Surrogate-model predictions

Q: What does ML-estimated r2SCAN+rVV10 give for Pm-3m RbGeI3(110) on F-43m GaSb(110)?
A: The work of separation is 0.27 J/m².

Task: estimate the ML-estimated r2SCAN+rVV10 result for a CuZn(110) coating on MnP-structured NiGe(111) (remark: this method has passed no lab check, and failed one on pairs that react).
Answer: work of separation 2.3 J/m²

Task: estimate the ML-estimated r2SCAN+rVV10 result for MgAs4(101) (P4_12_12) on a Sr2TiO4(001) (I4/mmm) substrate.
Answer: work of separation 0.7 J/m²

Q: What does ML-estimated r2SCAN+rVV10 give for Zr3O(10-11) (R-3c) on a Pd(100) (Fm-3m) substrate?
A: The work of separation is 4.75 J/m².

Q: What does ML-estimated r2SCAN+rVV10 give for LaSn3(110) (Pm-3m) on a BeS(110) (F-43m) substrate (remark: this method failed a lab check: work of separation)?
A: The work of separation is 0.8 J/m².

Task: estimate the ML-estimated r2SCAN+rVV10 result for Mo3Ge(100) (Pm-3n) on a BiVO4(11-1) (C2/c) substrate (remark: this method failed a lab check: work of separation).
Answer: work of separation 2.09 J/m²

Q: What does ML-estimated r2SCAN+rVV10 give for Ti3InN(100) (Pm-3m) on a Fe3O4(100) (Fd-3m) substrate?
A: The work of separation is 4.41 J/m².

Q: What does ML-estimated r2SCAN+rVV10 give for Mo5Ge3(110) (I4/mcm) on an YbPd(111) (Pm-3m) substrate?
A: The work of separation is 3.14 J/m².

Q: What does ML-estimated r2SCAN+rVV10 give for AuSn4(010) (Ccce) on a SiTe2(0001) (P-3m1) substrate?
A: The work of separation is 0.51 J/m².

Task: estimate the ML-estimated r2SCAN+rVV10 result for SrHg(110) (Pm-3m) on a BaPd(010) (Cmcm) substrate.
Answer: work of separation 0.78 J/m²

Q: What does ML-estimated r2SCAN+rVV10 give for ZnSnAs2(110) (I-42d) on a CaIn2P2(0001) (P6_3/mmc) substrate?
A: The work of separation is 1.43 J/m².

Task: estimate the ML-estimated r2SCAN+rVV10 result for FeAl3Si2(110) (Pbcn) on a BaAgP(10-10) (P6_3/mmc) substrate (remark: this method failed a lab check: work of separation).
Answer: work of separation 1.18 J/m²

Q: What does ML-estimated r2SCAN+rVV10 give for Sr3Ti2O7(001) (I4/mmm) on a KMgH3(110) (Pm-3m) substrate?
A: The work of separation is 0.45 J/m².

Q: What does ML-estimated r2SCAN+rVV10 give for Pm-3m LaCd(111) on P63/mmc Li3P(0001) (remark: this method failed a lab check: work of separation)?
A: The work of separation is 1.13 J/m².

Task: estimate the ML-estimated r2SCAN+rVV10 result for P6/mmm BaAg5(10-10) on Pm-3m MgAu(110).
Answer: work of separation 1.62 J/m²

Task: estimate the ML-estimated r2SCAN+rVV10 result for AuZn(110) (Pm-3m) on a HfIr3(100) (Pm-3m) substrate.
Answer: work of separation 3.86 J/m²

Task: estimate the ML-estimated r2SCAN+rVV10 result for Se(10-10) (P3_121) on a Cs2HgO2(101) (I4/mmm) substrate.
Answer: work of separation 0.28 J/m²

Task: estimate the ML-estimated r2SCAN+rVV10 result for Im-3m Ta(110) on P63/mmc BaAgSb(10-10) (remark: this method failed a lab check: work of separation).
Answer: work of separation 1.47 J/m²

Task: estimate the ML-estimated r2SCAN+rVV10 result for IrGe(011) (Pnma) on a Ba2ZnN2(110) (I4/mmm) substrate (remark: this method failed a lab check: work of separation).
Answer: work of separation 1.95 J/m²

Q: What does ML-estimated r2SCAN+rVV10 give for Ni3B(010) (Pnma) on a BaCu2O2(101) (I4_1/amd) substrate (remark: this method failed a lab check: work of separation)?
A: The work of separation is 1.56 J/m².

Q: What does ML-estimated r2SCAN+rVV10 give for LiF(100) (Fm-3m) on a CuAlTe2(001) (I-42d) substrate?
A: The work of separation is 0.1 J/m².

Q: What does ML-estimated r2SCAN+rVV10 give for C2/m AlNbO4(110) on Fdd2 Au2O3(010)?
A: The work of separation is 1.23 J/m².

Task: estimate the ML-estimated r2SCAN+rVV10 result for TaSe3(001) (P2_1/m) on a Cs2PbCl6(111) (Fm-3m) substrate (remark: this method failed a lab check: work of separation).
Answer: work of separation 0.19 J/m²

Q: What does ML-estimated r2SCAN+rVV10 give for Fm-3m Yb(100) on Pm-3m VRh3(100)?
A: The work of separation is 3.25 J/m².

Task: estimate the ML-estimated r2SCAN+rVV10 result for In(001) (I4/mmm) on a ThGe(100) (Fm-3m) substrate.
Answer: work of separation 1.36 J/m²

Q: What does ML-estimated r2SCAN+rVV10 give for Ga2O3(01-12) (R-3c) on a MgPdF6(01-12) (R-3) substrate?
A: The work of separation is 0.77 J/m².

Q: What does ML-estimated r2SCAN+rVV10 give for Pd3Te2(010) (Cmcm) on a TiN(100) (Fm-3m) substrate?
A: The work of separation is 1.58 J/m².

Q: What does ML-estimated r2SCAN+rVV10 give for Y3Ge5(010) (Fdd2) on a Mg(0001) (P6_3/mmc) substrate?
A: The work of separation is 1.25 J/m².

Q: What does ML-estimated r2SCAN+rVV10 give for SrSe(100) (Fm-3m) on a RuTe2(100) (Pa-3) substrate?
A: The work of separation is 0.46 J/m².

Q: What does ML-estimated r2SCAN+rVV10 give for Pnnm NiSb2(110) on Fm-3m Cu(100)?
A: The work of separation is 2.4 J/m².

Q: What does ML-estimated r2SCAN+rVV10 give for NbSb2(001) (C2/m) on a La2O3(0001) (P-3m1) substrate (remark: this method failed a lab check: work of separation)?
A: The work of separation is 1.67 J/m².

Q: What does ML-estimated r2SCAN+rVV10 give for Ta5Si3(101) (I4/mcm) on a Cu3Sn(100) (Pmmn) substrate?
A: The work of separation is 3.15 J/m².